Estimates, from a fitted model

# ML-estimated lattice part of the thermal conductivity [W m⁻¹ K⁻¹]
Nb₀.₈₁Co₀.₉₇Rh₀.₀₃Sb | 3.95
TlAs | 3.30
Sr3BSb3 | 1.26
HgCrS2 | 2.58
PdAuSc | 4.17
LiVK₂S₄ [Fddd] | 1.01
RuOSb₆ | 1.57
GaCa₃Sb₃ | 1.29